Estimates from a network trained on simulations for possibly hypothetical materials (not first-principles results):

When the amorphous SiO$_{2}$/HfO$_{2}$ interface modified by an oxide layer of 75 at.% Cs and 25 at.% Zr on a cation basis is calculated with ML-DFT-r2SCAN (remark: a learned potential made the glass; this method failed a lab check; the HfO2 is largely crystalline), the threshold voltage shift is -1.700 V.

When the amorphous SiO$_{2}$/HfO$_{2}$ interface modified by an oxide layer of 50 at.% Dy and 50 at.% W on a cation basis is calculated with ML-DFT-r2SCAN (remark: a learned potential made the glass; this method failed a lab check; the HfO2 is largely crystalline), the threshold voltage shift is -0.214 V.

We ran ML-DFT-r2SCAN on the amorphous SiO$_{2}$/HfO$_{2}$ interface modified by an oxide layer of 75 at.% B and 25 at.% C on a cation basis (remark: a learned potential made the glass; this method failed a lab check; the HfO2 is largely crystalline) and found that its threshold voltage shift is -0.285 V.

We ran ML-DFT-r2SCAN on the amorphous SiO$_{2}$/HfO$_{2}$ interface modified by an oxide layer of 75 at.% W and 25 at.% V on a cation basis (remark: a learned potential made the glass; this method failed a lab check; the HfO2 is largely crystalline) and found that its threshold voltage shift is -0.213 V.

We ran ML-DFT-r2SCAN on the amorphous SiO$_{2}$/HfO$_{2}$ interface modified by an oxide layer of 50 at.% Ge and 50 at.% Mo on a cation basis (remark: a learned potential made the glass; this method failed a lab check; the HfO2 is largely crystalline) and found that its threshold voltage shift is -0.189 V.

When the a-SiO$_{2}$/a-HfO$_{2}$ interface with TaO_x interlayer (Ta dose 3.6×10¹⁴ cm⁻²) is calculated with ML-DFT-r2SCAN (remark: a learned potential made the glass; this method failed a lab check; the HfO2 is largely crystalline), the threshold voltage shift is -0.220 V.

We ran ML-DFT-r2SCAN on the amorphous SiO$_{2}$/HfO$_{2}$ interface modified by a layer of gallium oxide (remark: a learned potential made the glass; this method failed a lab check; the HfO2 is largely crystalline) and found that its threshold voltage shift is 0.134 V.

We ran ML-DFT-r2SCAN on amorphous SiO2/HfO2 with an oxide layer of 75% Li and 25% Sc (remark: a learned potential made the glass; this method failed a lab check; the HfO2 is largely crystalline) and found that its threshold voltage shift is -0.715 V.

We ran ML-DFT-r2SCAN on the amorphous SiO$_{2}$/HfO$_{2}$ interface modified by an oxide layer of 75 at.% Te and 25 at.% Zr on a cation basis (remark: a learned potential made the glass; this method failed a lab check; the HfO2 is largely crystalline) and found that its threshold voltage shift is -0.718 V.

When the amorphous SiO$_{2}$/HfO$_{2}$ interface modified by an oxide layer of 75 at.% Mo and 25 at.% Ta on a cation basis is calculated with ML-DFT-r2SCAN (remark: a learned potential made the glass; this method failed a lab check; the HfO2 is largely crystalline), the threshold voltage shift is -0.265 V.

We ran ML-DFT-r2SCAN on amorphous SiO2/HfO2 with an oxide layer of 75% Tc and 25% Ti (remark: a learned potential made the glass; this method failed a lab check; the HfO2 is largely crystalline) and found that its threshold voltage shift is -0.175 V.

When the a-SiO$_{2}$/a-HfO$_{2}$ interface with AgO_x interlayer (Ag dose 10.9×10¹⁴ cm⁻²) is calculated with ML-DFT-r2SCAN (remark: a learned potential made the glass; this method failed a lab check; the HfO2 is largely crystalline), the threshold voltage shift is -0.945 V.

When the amorphous SiO$_{2}$/HfO$_{2}$ interface modified by an oxide layer of 75 at.% Ge and 25 at.% Ca on a cation basis is calculated with ML-DFT-r2SCAN (remark: a learned potential made the glass; this method failed a lab check; the HfO2 is largely crystalline), the threshold voltage shift is -0.295 V.

We ran ML-DFT-r2SCAN on the amorphous SiO$_{2}$/HfO$_{2}$ interface modified by an oxide layer of 75 at.% Y and 25 at.% Sr on a cation basis (remark: a learned potential made the glass; this method failed a lab check; the HfO2 is largely crystalline) and found that its threshold voltage shift is -0.636 V.

We ran ML-DFT-r2SCAN on amorphous SiO2/HfO2 with an oxide layer of 75% Cs and 25% Sr (remark: a learned potential made the glass; this method failed a lab check; the HfO2 is largely crystalline) and found that its threshold voltage shift is -2.056 V.

When a-SiO$_{2}$/a-HfO$_{2}$ (oxide layer: 50% Eu + 50% Lu, 10.9×10¹⁴ cations/cm²) is calculated with ML-DFT-r2SCAN (remark: a learned potential made the glass; this method failed a lab check; the HfO2 is largely crystalline), the threshold voltage shift is -0.353 V.

When the a-SiO$_{2}$/a-HfO$_{2}$ interface with ScO_x interlayer (Sc dose 10.9×10¹⁴ cm⁻²) is calculated with ML-DFT-r2SCAN (remark: a learned potential made the glass; this method failed a lab check; the HfO2 is largely crystalline), the threshold voltage shift is -0.118 V.

When the amorphous SiO$_{2}$/HfO$_{2}$ interface modified by an oxide layer of 75 at.% Ho and 25 at.% B on a cation basis is calculated with ML-DFT-r2SCAN (remark: a learned potential made the glass; this method failed a lab check; the HfO2 is largely crystalline), the threshold voltage shift is -0.279 V.

We ran ML-DFT-r2SCAN on the amorphous SiO$_{2}$/HfO$_{2}$ interface modified by an oxide layer of 50 at.% Al and 50 at.% Sn on a cation basis (remark: a learned potential made the glass; this method failed a lab check; the HfO2 is largely crystalline) and found that its threshold voltage shift is 0.047 V.

We ran ML-DFT-r2SCAN on the amorphous SiO$_{2}$/HfO$_{2}$ interface modified by an oxide layer of 50 at.% Be and 50 at.% Nb on a cation basis (remark: a learned potential made the glass; this method failed a lab check; the HfO2 is largely crystalline) and found that its threshold voltage shift is -0.029 V.

When amorphous SiO2/HfO2 with an oxide layer of 50% Ba and 50% Sr is calculated with ML-DFT-r2SCAN (remark: a learned potential made the glass; this method failed a lab check; the HfO2 is largely crystalline), the threshold voltage shift is -1.289 V.

We ran ML-DFT-r2SCAN on amorphous SiO2/HfO2 with an oxide layer of 75% Zr and 25% Li (remark: a learned potential made the glass; this method failed a lab check; the HfO2 is largely crystalline) and found that its threshold voltage shift is -0.362 V.

We ran ML-DFT-r2SCAN on amorphous SiO2/HfO2 with an oxide layer of 50% Eu and 50% Sr (remark: a learned potential made the glass; this method failed a lab check; the HfO2 is largely crystalline) and found that its threshold voltage shift is -0.844 V.

When the amorphous SiO$_{2}$/HfO$_{2}$ interface modified by an oxide layer of 75 at.% Ti and 25 at.% Rb on a cation basis is calculated with ML-DFT-r2SCAN (remark: a learned potential made the glass; this method failed a lab check; the HfO2 is largely crystalline), the threshold voltage shift is -0.692 V.